Surrogate-model predictions for materials that may not exist.

ML-DFT (r2SCAN) run on tetragonal SrGe2SbIr2Pd11 [P4/mmm] finished: free-carrier plasma frequency = 3.23 eV
ML-r2SCAN+rVV10 with HSE06 band edges run on film of tetragonal HfSiS(001) on tetragonal BaTiO3(100) (remark: this method failed a lab check) finished: n-type SBH = 1.16 eV
ML-DFT (r2SCAN) run on trigonal Pb5Ta4O15 [P-3c1] finished: effective hole mass = 1.83 mₑ
ML-r2SCAN with HSE06 band edges run on Ca2In on InGaAs2(110) (remark: this method failed a lab check) finished: n-type SBH = -0.19 eV
ML-r2SCAN+rVV10 run on P4/mmm CoPt(001) on P4mm BaTiO3(100) (remark: this method failed a lab check) finished: work of separation = 2.28 J/m2
ML-DFT (r2SCAN) run on tetragonal TiMn3Al2 [P4/mmm] finished: G = 65 GPa
ML-DFT-PBEsol run on orthorhombic Ti2ZnGe3 [Amm2] finished: bulk modulus K = 124 GPa
ML-DFT (r2SCAN) run on cubic TiIrZn4 [F-43m] finished: G = 91 GPa
ML-r2SCAN+rVV10 with HSE06 band edges run on Bi(0001) deposited on TiO2-terminated SrTiO3(001) (cubic perovskite structure) finished: n-type SBH = 0.77 eV
ML-DFT (r2SCAN) run on trigonal Ca9Sn3O2 [P-3m1] finished: estimated energy gap = 0.29 eV
ML-r2SCAN with HSE06 band edges run on orthorhombic NbV3O8 [Amm2], Nb interstitial (Nb_i) (remark: further charges may be stable) finished: (+1/0) CTL above the VBM = 1.70 eV
ML-r2SCAN+rVV10 run on orthorhombic SH4AuAsO4·H2O [Pmn21] finished: effective hole mass = 2.20 mₑ